Estimates, from a fitted model

Table. ML-estimated volume per atom V₀ [Å³].
Co<sub>2</sub>Ge<sub>3</sub>O<sub>3</sub> (R3): 13.0
Sr<sub>2</sub>Ag(NO<sub>4</sub>)<sub>2</sub>: 14.2
BeZn<sub>2</sub>Si<sub>2</sub>O<sub>7</sub> (P-42<sub>1</sub>m): 10.9
TeGeP: 26
H5RuC7Br2O2: 14.1
CaY<sub>7</sub>Al<sub>8</sub>O<sub>24</sub>: 10.4
NaZr<sub>3</sub>BPd<sub>3</sub>Au<sub>9</sub>: 16.9
Ca2FeBiO6: 12.3